A fitted model's guesses for materials that may not exist (not first-principles results):

compound & space group & system & functional & remark & result \\
\hline
C15 ScNi$_{2}$(100) on a hexagonal Hf(10-11) substrate & - & - & ML-r²SCAN+rVV10 & this method failed a lab check & separation work 4.2 J/m² \\
monoclinic Nb$_{2}$LuBaSF$_{9}$ & Pc, monoclinic & - & ML-r²SCAN+U & - & shear elastic modulus 26 GPa \\
glassy 40.4ZrO$_{2}$·32.1SiO$_{2}$·23.8TeO$_{2}$·3.6Al$_{2}$O$_{3}$ & - & - & ML-r²SCAN+rVV10 & a learned potential made the glass & modulus of elasticity 77 GPa \\
tetragonal Ti2CaBaO6 & I4mm, no. 107 & oxygen vacancy diffusion, ion charge: -2, path: the easiest & ML-r²SCAN on a learned potential's paths & - & diffusion barrier 0.4 eV \\
VH2 on SiGe(110) & - & - & ML-r2SCAN & - & interfacial energy σ 1.1 J/m² \\
KTaP2O6(P2O7) & P212121 & - & ML-r2SCAN & - & conduction-band effective mass 8 mₑ \\
Sc$_{5}$Sn$_{3}$ in contact with CdS(000-1) & - & - & ML-r²SCAN with HSE06 band edges & this method failed a lab check & barrier height Φ$_{Bn}$ 0.1 eV \\
glassy As$_{30}$Te$_{70}$ & - & - & ML-r²SCAN with HSE06's shift & a learned potential made the glass; this method failed a lab check & predicted optical band gap (Tauc) 0.6 eV \\
glassy Si$_{0.57}$Al$_{0.37}$Sr$_{0.06}$O$_{0.669}$N$_{0.724}$ & - & - & ML-r2SCAN & a learned potential made the glass & DC dielectric constant 8 \\
amorphous Al$_{2}$O$_{3}$ with a FeHf overlayer, with 4.5 O/nm² at the interface & - & - & ML-r2SCAN & a learned potential made the glass; this method failed a lab check & metal gate effective work function 3.8 eV \\
monoclinic SrPTe$_{3}$ & C2/m, monoclinic & - & ML-r²SCAN+rVV10 & without LO-TO splitting & highest optical phonon frequency at Γ 403 cm-1 \\
amorphous Ir59Bi20Ta11Al10 oxide & - & - & ML-r²SCAN with HSE06's shift & a learned potential made the glass; this method failed a lab check & predicted optical band gap (Tauc) 3.7 eV \\
orthorhombic Ba$_{2}$GeP$_{2}$N$_{6}$ & C222$_{1}$, orthorhombic & - & ML-r²SCAN+rVV10 & - & hole effective mass m$_{p}$* 1.4 mₑ \\
amorphous HfO$_{2}$ with a crystalline RuTc overlayer & - & - & ML-r2SCAN & a learned potential made the glass; this method failed a lab check & metal gate effective work function 4.4 eV \\
tetragonal Ta$_{8}$Fe$_{4}$Np & I4/mmm, tetragonal & - & ML-PBEsol & - & bulk resistivity at room temperature 82 μΩ-cm \\
orthorhombic Lu$_{2}$CaO$_{4}$ & Cmcm, orthorhombic & vacancy-mediated calcium self-diffusion, ion charge: 2, path: the easiest & ML-HSE06 on a learned potential's paths & - & diffusion barrier 1.1 eV \\
orthorhombic Sc$_{2}$BaS$_{4}$ & Pnma, orthorhombic & - & ML-r²SCAN, averaged at 300 K, over all directions & - & direction-averaged hole mass 0.8 mₑ \\
Nb3Au2 on AlSb(001) & - & - & ML-r²SCAN with HSE06 band edges & this method failed a lab check & barrier height Φ$_{Bn}$ 1.0 eV \\
monoclinic Cu$_{3}$Sc$_{3}$Ca$_{33}$Po$_{2}$S$_{37}$ & P2$_{1}$/m, monoclinic & (10-1)-oriented surface & ML-r²SCAN+rVV10 & - & E$_{vac}$ − E$_{VBM}$ 3.5 eV \\
monoclinic SnMnZn$_{2}$O$_{6}$ & Pc, monoclinic & - & ML-r²SCAN+U & - & incompressibility 199 GPa \\
glassy 72SiO$_{2}$·15.9B$_{2}$O$_{3}$·6.1La$_{2}$O$_{3}$·6.1ZnO & - & - & ML-r²SCAN with HSE06's shift & a learned potential made the glass; this method failed a lab check & predicted optical band gap (Tauc) 6.6 eV \\
bilayer CoC2N2Se2 & - & - & ML-r²SCAN+rVV10 & this method failed a lab check & interfacial work of separation 0.23 J/m² \\
glassy Ga$_{11}$Ge$_{25}$Si$_{14}$Te$_{50}$ & - & - & ML-r²SCAN+D3 & a learned potential made the glass & formation energy E$_{f}$ 0.0 eV per atom \\
glassy B$_{0.52}$La$_{0.48}$O$_{0.766}$N$_{0.49}$ & - & - & ML-r²SCAN with HSE06's shift & a learned potential made the glass; this method failed a lab check & predicted optical band gap (Tauc) 3.9 eV \\